Estimated by a model fitted to DFT

| compound | space group | system | theory | remark | result |
|---|---|---|---|---|---|
| HfO2 | Pca21 | Ta on Hf's site next to interstitial K | surrogate HSE06 | shallow levels aren't counted | thermodynamic -3/-4 level above the valence band 5.4 eV |
| 4H-SiC | P63mc | In-on-Si substitution immediately neighbouring Cl on the C sublattice | estimated HSE06 | - | fixed-charge binding energy (q = +2) 1.97 eV |
| wurtzite GaN | - | Cd_Ga substitution paired with a Cu interstitial | ML-predicted HSE06 | - | binding energy (positive if they attract) (between neutral defects) 3.54 eV |
| diamond cubic Si | Fd-3m | nearest-neighbour configuration of one Co atom in an interstitial position and As substituting for Si | ML-predicted HSE06 | - | binding energy for all-neutral constituents 0.22 eV |
| wurtzite ZnO | - | Na substituting for Zn next to Sr replacing a Zn atom | surrogate HSE06 | shallow levels aren't counted | 0/-1 charge-state transition energy above the VBM 0.2 eV |
| HfSiO4 | I41/amd | one Ti atom in place of a host Hf atom in the first coordination shell of Ta occupying one Si site | ML-estimated HSE06 | - | binding energy (positive if they attract) (between neutral defects) 2.58 eV |
| sapphire (Al2O3) | - | V_O vacancy beside beryllium in place of one aluminum atom | surrogate HSE06 | - | binding energy when E_F lies at the valence band's top 0.06 eV |
| HfZrO4 | Pc | 1NN complex of the Cd-on-Hf substitution with a single C atom replacing O, an ordered alloy | ML-HSE06 | - | charge-neutral pair binding energy 5.86 eV |
| Ge-I | - | Pd_Ge-O_i complex | ML-estimated HSE06 | - | binding energy in the neutral charge state 0.54 eV |
| wurtzite AlN | P63mc | Mn_Al substitution beside As on the Al site | ML-HSE06 | shallow levels aren't counted | E(+1/0) − E_VBM 3.57 eV |
| monoclinic Ga2O3 | - | interstitial Mn in the first coordination shell of a single N atom replacing O | ML-HSE06 | shallow levels aren't counted | transition level below conduction band (+4/+2) 3.43 eV |
| α-quartz SiO2 | - | sodium substituting for silicon next to zirconium substituting for silicon | surrogate HSE06 | - | equilibrium binding energy at the valence band's top 0.89 eV |